| compound | symmetry | functional | remark | result |
|---|---|---|---|---|
| orthorhombic Pb₃Ho₂Sn₃S₁₂ | Cmme, orthorhombic | ML-DFT-r2SCAN | - | shear modulus 29.5 GPa |
| 1L MoSi₂N₄ on a TaC (100) electrode | - | ML-r2SCAN+rVV10 with HSE06 band edges | this method failed a lab check | n-SBH 0.01 eV |
| tetragonal Ti₄Fe₂Sb₂Ru₂Rh | I4/mmm, tetragonal | ML-DFT-r2SCAN | - | estimated VBM–CBM gap 0.00 eV |
| Sc2Sb2Se3S3 | Cc | ML-DFT-r2SCAN | - | conduction-band effective mass 0.70 m0 |